Machine-learning estimates, not calculations

compound & theory & remark & work of separation [J/m²] \\
\hline
R-3m PtTe(0001) on Fm-3m Li2S(110) & ML-predicted r²SCAN+rVV10 & this method failed a lab check: work of separation & 0.3 \\